Surrogate-model predictions

Task: estimate the surrogate HSE06 result for a single Cl atom replacing O as a nearest neighbour of La substituting for Zn in zincite (ZnO).
Answer: binding energy (positive if they attract) (Cl_O(+1) + La_Zn(+1) → Cl_O–La_Zn(+2)) -0.58 eV

Q: What does ML-predicted HSE06 give for the first-neighbour pair formed by the Li interstitial and a single Si atom replacing Ga in β-Ga2O3?
A: The binding energy (positive if they attract) (Si_Ga(+1) + Li_i(+1) → Si_Ga–Li_i(+2)) is -0.36 eV.

Q: What does ML-HSE06 give for In on Zr's site next to interstitial C in monoclinic ZrO2?
A: The binding energy (positive if they attract) (In_Zr(-1) + C_i(+1) → In_Zr–C_i(0)) is 0.58 eV.

Q: What does ML-predicted HSE06 give for a V_Si vacancy paired with a C_i interstitial in α-quartz SiO2?
A: The pair binding energy (v_Si(-4) + C_i(0) → v_Si–C_i(-4)) is 2.36 eV.

Task: estimate the ML-estimated HSE06 result for the Cl_C-Lu_Si complex in 3C-SiC.
Answer: equilibrium binding energy at the conduction band's bottom 1.43 eV

Q: What does ML-estimated HSE06 give for the C_In-P_In complex in ZB InP?
A: The complex binding energy with E_F at the conduction band's bottom is 0.92 eV.

Task: estimate the ML-predicted HSE06 result for Na on Hf's site next to interstitial N in m-HfO2.
Answer: binding energy (positive if they attract) (Na_Hf(-3) + N_i(+2) → Na_Hf–N_i(-1)) 2.66 eV

Task: estimate the estimated HSE06 result for substitutional Ni on the In sublattice paired with W at an In site in bixbyite In2O3 (Ia-3).
Answer: binding energy of the pair in charge state +2 1.24 eV

Q: What does estimated HSE06 give for Na on Ga's site next to Sn on Ga's site in wurtzite GaN?
A: The binding energy (positive if they attract) (Na_Ga(-1) + Sn_Ga(+1) → Na_Ga–Sn_Ga(0)) is 0.6 eV.

Task: estimate the surrogate HSE06 result for the first-neighbour pair formed by one Al atom in place of a host Sn atom and the Mg-on-Sn substitution in rutile SnO2 (P42/mnm).
Answer: binding energy of the pair in charge state -1 0.72 eV

Q: What does estimated HSE06 give for the Re_Ga-Si_Zn complex in InGaZnO4 (P2/m) (an ordered alloy)?
A: The complex binding energy, Re_Ga(+3) + Si_Zn(+2) → Re_Ga–Si_Zn(+5) is -1.61 eV.

Task: estimate the estimated HSE06 result for the P_Si-Cr_i pair in diamond cubic Si.
Answer: equilibrium binding energy at mid-gap -0.44 eV

Q: What does ML-estimated HSE06 give for a single Cl interstitial immediately neighbouring a single Ge atom replacing Al in sapphire (Al2O3)?
A: The neutral-state association energy is 2.31 eV.

Q: What does estimated HSE06 give for Ga on Al's site next to interstitial Cr in wurtzite AlN?
A: The binding energy when E_F lies at mid-gap is 0.08 eV.

Task: estimate the estimated HSE06 result for In occupying one Ti site and Mg on the Ti sublattice on neighbouring sites in antiferrodistortive SrTiO3.
Answer: binding energy (positive if they attract) (In_Ti(-1) + Mg_Ti(0) + h⁺ → In_Ti–Mg_Ti(0)) 0.27 eV

Task: estimate the surrogate HSE06 result for a single F atom replacing S in the first coordination shell of a single Na atom replacing Mo in 2H-MoS2 (P63/mmc).
Answer: binding energy for F_S(0) + Na_Mo(-2) → F_S–Na_Mo(-2) 2.33 eV

Q: What does ML-HSE06 give for a nearest-neighbor pair of zirconium in place of one boron atom and germanium replacing a boron atom in bulk hexagonal BN?
A: The defect-pair binding energy for Ge_B(-1) + Zr_B(+1) → Ge_B–Zr_B(0) is 1.74 eV.

Q: What does ML-estimated HSE06 give for a nearest-neighbor pair of a chromium atom at an interstitial site and aluminum at a germanium site in quartz-type GeO2?
A: The neutral-state association energy is 3.98 eV.

Q: What does ML-predicted HSE06 give for a vacancy left by a missing O atom with a single Na atom replacing Zr as its nearest neighbour in ZrSiO4 (I41/amd)?
A: The fixed-charge binding energy (q = +2) is 1.09 eV.

Q: What does surrogate HSE06 give for the O_Si-V_Si pair in SiGe, ordered as zinc blende (the real alloy is random)?
A: The binding energy of the complex formed via O_Si(0) + v_Si(-1) → O_Si–v_Si(-1) is 1.31 eV.

Task: estimate the surrogate HSE06 result for Si on the Ca sublattice and one In atom in place of a host Ca atom side by side in fluorite CaF2.
Answer: fixed-charge binding energy (q = +3) -0.24 eV

Q: What does ML-estimated HSE06 give for a complex of In on the Ge site and Si substituting for Ge in diamond-cubic Ge?
A: The binding energy at E_F = mid-gap is 0 eV.

Task: estimate the ML-predicted HSE06 result for the Si_La-Ta_La complex in hexagonal La2O3 (P-3m1).
Answer: energy released by the reaction Si_La(-1) + Ta_La(0) → Si_La–Ta_La(-1) 0.58 eV

Task: estimate the surrogate HSE06 result for one Ti atom in place of a host Mg atom next to substitutional Hf on the Mg site in MgO (Fm-3m).
Answer: defect-pair binding energy for Hf_Mg(+1) + Ti_Mg(0) → Hf_Mg–Ti_Mg(+1) 0.47 eV